Estimates, from a fitted model

Columns: ML-estimated coefficient of linear thermal expansion [×10⁻⁶ K⁻¹]; ML-estimated bulk modulus B [gigapascals]; ML-estimated volume per atom [Å³]; ML-estimated Young modulus [GPa]; ML-estimated Debye temperature θ_D [K]
tetragonal Cl₅Pb₂Rb (#140), 34.6, 18.4, 28.6, 23.6, 147
Al₀.₇₈Sc₀.₂₂N, 4.8, 177, 10.99, 252, 801
Pd₃Te, 14.7, 131, 16.49, 71, 186
YTl2, 19.4, 58, 25.9, 65, 170
orthorhombic MgO₅Si₂ (#63), 7.5, 180, 9.57, 250, 810
Hf₁.₉₆Zr₀.₀₄Ag₃F₁₄, 15.9, 29.8, 14.89, 45.8, 229
GaClO, 15.5, 31.6, 18.45, 53, 280
hexagonal NdCO₃F (#190), 14.8, 106, 12.06, 113, 427
Dy₂Zr₂O₇, 8.7, 169, 13.15, 232, 517
H₇TiV, 16.7, 78, 6.65, 100, 573
Cs₂KNbCr₂O₁₀, 24.4, 28.5, 18.32, 37.2, 245
TlAs, 7.9, 49.3, 28.5, 51, 171
Cu₇Ag, 16.3, 135, 12.48, 121, 314
NaZn₄F₉, 15.2, 77, 11.81, 77, 377
LiInP₂O₇, 8.7, 76, 12.18, 105, 482
SnY₂Se₄, 12.7, 54, 26.8, 66, 227
Y₀.₀₁CrBi₀.₉₉TeO₆, 5.1, 139, 12.69, 178, 410
Eu₀.₂₅Sr₀.₇₅O, 13.2, 97, 17.07, 139, 386
NaMgGa₃Te₂Se₄, 12.6, 30.9, 26.7, 40.6, 194
BaZnC, 11.5, 54, 22.9, 79, 269
Cs₂HfZrNb₂O₁₀, 8.1, 92, 16.02, 136, 364
Pd₂Cu₃H₆S₃O₁₆, 12.4, 41.9, 10.65, 55, 336
Mn₀.₂₉Zn₀.₇₁O, 6.2, 134, 12.17, 109, 409
Ca₀.₆₇Sn₀.₃₃O, 11.6, 65, 15.98, 96, 372